Surrogate-model predictions

Q: What does surrogate r²SCAN+rVV10 give for the orthorhombic Ru₅Si₃(110)/cubic PbTe(110) interface (remark: this method failed a lab check: work of separation)?
A: The work of separation is 1.92 J/m².

Q: What does surrogate r²SCAN+rVV10 give for the tetragonal Nb₃B₂(110)/cubic PdSb₂(110) interface?
A: The work of separation is 3.49 J/m².